Properties predicted by machine learning for materials that may not exist.

Calculations on the Ni-Pd-Pt compound NiPd₃Pt₂ (Cmcm, No. 63) with ML-DFT-r2SCAN yield a daylight through a 10 nm film of 20 %. With ML-r²SCAN+U shifted to the HSE06 gap, we obtain for ZnTc₈O₁₀ (zinc technetium oxide) (I4₁, No. 80) a refractive index at 589 nm (along c) of 3.9.